Estimated by a model fitted to DFT

ML-HSE06 hybrid DFT predicts that the Cd_Hf–N_O pair in monoclinic HfO₂ has a pairing energy (E_F = E_v + E_g/2, energy released on pairing) of -0.54 eV.
ML-estimated HSE06 hybrid DFT gives the Sc_Si–Hᵢ pair in 4H-CSi a pairing energy (p-type limit, E_F = E_v, energy released on pairing) of 1.22 eV.
ML-predicted HSE06 hybrid DFT predicts that the Li_Ga–Clᵢ pair in β-Ga₂O₃ (C2/m, monoclinic) has a pairing energy (Li_Ga× + Clᵢ• → (Li_Ga–Clᵢ)•, energy released on pairing) of 1.72 eV.
ML-predicted HSE06 hybrid DFT gives the C_O–Fe_Al pair in α-Al₂O₃ a pairing energy (p-type limit, E_F = E_v, energy released on pairing) of -1.04 eV.